Estimates, from a fitted model

# ML-estimated fundamental band gap [eV]; ML-estimated formation enthalpy [eV/atom]; ML-estimated Debye temperature [K]; ML-estimated volume per atom [Å^3]
EuTlAsS3 (P21/c): 1.7 -1.02 184 26.1
TiZnAg2Br8: 2.3 -0.99 127 29.6
CuZnAl0.75Ga0.25Se3: 2.2 -0.79 269 22.0
Rb1.42Dy2Cu2.58Se5: 1.7 -1.38 215 24.4
W$_{0.7}$Mo$_{0.3}$S$_{2}$: 2.0 -0.92 274 17.77
CsCd$_{4}$Ga$_{5}$Te$_{11.28}$S$_{0.72}$: 1.7 -0.55 163 32.4
RbHoTe1.8Se0.2: 2.2 -1.60 178 35.8
La$_{10}$Se$_{14}$S: 2.0 -2.29 237 27.2
Dy3FO4: 5.8 -4.00 391 14.12
Mg$_{2}$DySiAsO$_{8}$: 5.9 -2.95 520 11.79
AgCl0.85Br0.15F6: 3.4 -0.89 156 15.63
Tb4GaBiSe9: 1.4 -1.55 223 25.0
Y$_{2}$Ti$_{4}$O$_{11}$: 3.4 -3.52 582 11.63
La$_{5}$AgS$_{8}$: 2.5 -2.21 279 23.7
B$_{3}$CsO$_{7}$Sr$_{2}$: 5.6 -2.93 311 14.54
KSb$_{3}$Se$_{5}$: 1.3 -0.46 161 29.1
Na$_{0.6}$K$_{0.4}$Sb: 0.8 -0.40 172 32.9
Rb$_{3}$Sm$_{6}$ClO$_{10}$: 4.7 -3.25 310 18.55
Ba$_{0.9}$Sr$_{0.1}$F$_{2}$: 10.3 -4.18 286 19.34
Ca$_{2}$MgSb$_{2}$: 1.1 -0.98 263 29.7
Li$_{2}$Hg$_{2}$IBr$_{5}$: 3.0 -0.99 125 30.1
BaLa$_{2}$Se$_{4}$: 2.2 -2.31 219 28.6
Pb3MnNb2O9: 2.4 -2.16 326 13.66
Au$_{0.02}$Cu$_{0.98}$I: 3.0 -0.33 165 28.1